ML-r²SCAN+rVV10 with HSE06 band edges predicts that a Sb(0001) contact to PbI2 monolayer (remark: this method failed a lab check) has a φBn of 0.06 eV.
ML-HSE06 gives Pt2Si3 (P-4c2, no. 116) a predicted energy gap of 0.00 eV.
ML-HSE06 predicts that V_S in ScCsGeS3 (P21/m, no. 11) (remark: further charges may be stable) has an ε(0/+) − Ev of 0.95 eV.
ML-r²SCAN with HSE06 band edges predicts that Cl on O's site in NaMgTaO4 (Pnma) (remark: further charges may be stable) has an ε(0/+) − Ev of 4.68 eV.
ML-r2SCAN predicts that DyFrSb2Se5 (Pnma, no. 62) (remark: 4f levels left out) has a predicted energy gap of 1.40 eV.
ML-r2SCAN predicts that a-Ta13.1Hf12.1Ti5.9O68.8 (remark: a learned potential made the glass) has a static relative permittivity of 19.8.
ML-r2SCAN predicts that PtIn2/Si(110) has an interfacial energy of 0.77 J m-2.
ML-r²SCAN+rVV10 gives a film of Fm-3m Li2S(110) on R-3m RbHoSe2(10-14) (remark: this method failed a lab check) a work of interfacial separation of 0.57 J m-2.
ML-HSE06 + spin-orbit coupling predicts that the junction between Zn0.125Cd0.875S0.125Se0.875 and Zn0.5625Cd0.25Mg0.1875Se on InP(110) (remark: this method failed a lab check) has a valence band lineup (Zn0.125Cd0.875S0.125Se0.875 measured from Zn0.5625Cd0.25Mg0.1875Se) of 0.18 eV.
ML-r²SCAN+rVV10 with HSE06 band edges gives Rh(111) deposited on B-type pentoxide-type Ta2O5(111) a φBn of 1.47 eV.
ML-r2SCAN predicts that Nb solute in Ti at 750 K has a grain boundary segregation free energy of -0.25 eV.
ML-HSE06 + spin-orbit coupling gives the junction between HgCdTe (62.5% Hg) and HgZnTe (37.5% Hg) on Cd0.125Mg0.875Se(110) (remark: this method failed a lab check) a conduction band lineup (Hg0.375Zn0.625Te measured from Hg0.625Cd0.375Te) of 0.62 eV.
ML-HSE06 + spin-orbit coupling predicts that Zn0.375Cd0.625Se/GaAs on InP(001) (remark: this method failed a lab check) has a conduction band lineup (GaAs measured from Zn0.375Cd0.625Se) of 0.08 eV.
ML-r²SCAN+rVV10 gives a film of P63/mmc Tm(0001) on P-4m2 AlInAs2(001) [zincblende (100)] (remark: this method failed a lab check) a work of interfacial separation of 2.37 J m-2.
ML-r²SCAN+rVV10 predicts that amorphous In47Sn39Zr14 oxide (remark: a learned potential made the glass) has a modulus of elasticity of 119 GPa.
ML-r2SCAN predicts that LiK3GeO4 (P21/c, no. 14) has a hole mass of 15.1 m₀.